Predictions of a model fitted to DFT for real and hypothetical materials.

With ML-r2SCAN+U, we obtain for Tl2NiIrO6 [#12] a ρ of 10.5 g cm⁻³. With ML-DFT (r2SCAN), we obtain for a neutral B vacancy in Ta5B6 [Cmmm] (B-rich) a ΔM_net of 0.00 μB. With ML-DFT (r2SCAN), we obtain for ZrAg2Pt [#123] a cohesion energy of 4.63 eV/atom. Calculations on Ca6Sn3MoPd7 [P2/m] with ML-DFT (r2SCAN) yield a Fermi-level DOS including spin-orbit effects of 0.399 per eV per atom. Calculations on TaNbCrAs6 [#25] with ML-DFT (r2SCAN) yield an A_U of 0.223. Calculations on YCu2Sb2 [#63] with ML-DFT (r2SCAN) yield an ε″ (interband, 2 eV) of 17.0. Calculations on amorphous C53Mg47 oxide with ML-r2SCAN with HSE06's shift (remark: a learned potential made the glass; this method failed a lab check) yield a real part of the refractive index at 633 nm of 1.614. With ML-DFT (r2SCAN), we obtain for TaCoRh [#194] a Curie-Weiss temperature θ_CW of 10 K. Calculations on Fm-3m K2Te(110) on Pm-3m KMgH3(110) with ML-r2SCAN+rVV10 yield a potential step due to the interface dipole of -0.99 eV. With ML-DFT (r2SCAN), we obtain for RbK2InAs2 [#57] a Debye characteristic temperature from the first moment of the phonon spectrum of 202 K. With ML-r2SCAN+rVV10, we obtain for I41/amd Mo2N(001) on Fm-3m ScAs(100) a shortest distance across the interface of 2.37 Å. With ML-DFT (r2SCAN), we obtain for Bi2(SO4)(GeO3)2 [#15] a total intensity of the IR-active modes of 14563 km/mol.